These calculated values have been blurred a little, so none is exact

## AlN (space group P63mc), Sn migration by the interstitial mechanism, wurtzite, charge +4
approximate DFT (r2SCAN) results
remark: r2SCAN's barrier changed by -0.40 eV from the smaller supercell to the larger, so it may not be converged in the cell's size; In r2SCAN a form with the displaced host atom further from the guest, or the host further rearranged, lies up to 0.5 eV below the lowest compact form
energy barrier for migration within the (0 0 1) plane: 2.35 eV

## monoclinic hafnium oxide, hafnium vacancy defect next to a tin substitutional on hafnium
approximate hybrid DFT (HSE06) results
remark: the host may rearrange around Sn_Hf–v_Hf(0); Sn_Hf–v_Hf can rearrange into a lower defect; the host may rearrange around v_Hf(0)
association energy (Sn_Hf[0] + Vac_Hf[0] ⇌ (Sn_Hf–Vac_Hf)[0], > 0 is attractive): -0.26 eV

## zinc-blende ZnSe (space group F-43m), Cl on Se's site next to Cl on Se's site
approximate hybrid DFT (HSE06) results
remark: the host may rearrange around Cl_Se–Cl_Se(0)
association energy (Cl_Se[+] + Cl_Se[+] + 2 e⁻ ⇌ (Cl_Se–Cl_Se)[0], > 0 is attractive): 0.29 eV

## ZnO (zinc oxide), diffusion of interstitial palladium, neutral charge state
approximate hybrid DFT (HSE06) results
barrier to long-range migration in three dimensions: 0.98 eV

## GaAs (gallium arsenide), gallium vacancy defect next to a sulfur substitutional on arsenic
approximate hybrid DFT (HSE06) results
remark: v_Ga can rearrange into a lower defect
association energy (neutral pair from neutral constituents, > 0 is attractive): 2.21 eV

## zinc-blende Si0.5Ge0.5 (space group F-43m), interstitial fluorine atom next to a boron substitutional on silicon, an ordered alloy
approximate hybrid DFT (HSE06) results
remark: B_Si–F_i can rearrange into a lower defect; B_Si(-1) can rearrange into a lower defect; F_i can rearrange into a lower defect
association energy (B_Si[−] + F_i[−] ⇌ (B_Si–F_i)[2−], > 0 is attractive): -0.4 eV

## rhombohedral LaAlO3 (space group R-3c), N on O's site next to N on O's site
approximate hybrid DFT (HSE06) results
remark: the host may rearrange around N_O(+2)
association energy (N_O[0] + N_O[2+] ⇌ (N_O–N_O)[2+], > 0 is attractive): 3.12 eV

## alpha-alumina, oxygen vacancy defect next to a hafnium substitutional on aluminum
approximate hybrid DFT (HSE06) results
(+/0) donor level above the valence band: 5.27 eV